Estimates, from a fitted model

# ML-estimated bulk modulus K [GPa]; ML-estimated Debye temperature Θ_D [K]; ML-estimated thermal conductivity [W/mK]; ML-estimated formation enthalpy [eV/atom]; ML-estimated elastic modulus [GPa]
KCrSi2O6 | 105, 608, 4.14, -2.8, 154
Na5GaSi3O10 | 64, 488, 2.40, -2.7, 83
TiAs2Se7 | 20.4, 180, 0.97, -0.43, 30.9
Be2GaPO2 | 132, 705, 16.5, -1.9, 225
Be2IrO4 | 213, 554, 13.4, -2.1, 238
Al0.8Co6.32W0.22Zr0.66 (space group Pm-3m) | 185, 407, 15.7, -0.20, 200
Na3GaF6 | 47.9, 412, 2.99, -3.1, 63
Mn0.9Sn0.1S2 | 56, 329, 2.97, -0.70, 79